Cs16Na7YH48Ir8 (111) surface (P4/mbm, tetragonal) by an ML model of the study of adsorption in HSE06+D4 (starting from r2SCAN's structures) → H adsorption energy (HSE06+D4) -0.27 eV
Bi (Pm-3n), (100) surface by ML-RPBE → OOH adsorption energy (RPBE) 4.05 eV
Ti4Al2C3 (10-11) surface (R-3m, rhombohedral) by ML-DFT-r2SCAN → E_ads(O) from r2SCAN -2.74 eV
BaPd3Sb2 (100) surface (C2/m, monoclinic) by an ML model of the study of adsorption in HSE06 (starting from r2SCAN's structures) → sulfur adsorption energy calculated with the HSE06 hybrid functional -1.24 eV
MgPd2Pt (Fm-3m), (110) surface by ML-RPBE → chlorine adsorption energy calculated with the RPBE functional -0.97 eV
Tb2Rh2Ge (11-1) surface (C2/c, monoclinic) by an ML model of the study of adsorption in HSE06 (starting from r2SCAN's structures) → hydrogen adsorption energy calculated with the HSE06 hybrid functional -0.75 eV
Sc2ZrN3 (Cmmm), (112) surface by ML-RPBE → hydrogen adsorption energy calculated with the RPBE functional 0.12 eV
Zr3Te (110) surface (I-4, tetragonal) by ML-RPBE → hydrogen adsorption energy calculated with the RPBE functional -0.91 eV
MgZn3AgTe17 (201) surface (Cmmm, orthorhombic) by an ML model of the study of adsorption in HSE06 (starting from r2SCAN's structures) → oxygen adsorption energy calculated with the HSE06 hybrid functional 1.55 eV
AsB2 (10-11) surface (P6/mmm, hexagonal) by ML-RPBE → sulfur adsorption energy calculated with the RPBE functional -0.57 eV
TaCoRuAl (100) surface (F-43m, cubic) by ML-DFT-r2SCAN → E_ads(H) from r2SCAN -0.88 eV
ZrScAlC (0001) surface (P-3m1, trigonal) by an ML model of the study of adsorption in HSE06+D4 (starting from r2SCAN's structures) → ΔE_ads(CO) at the HSE06-D4 level -3.13 eV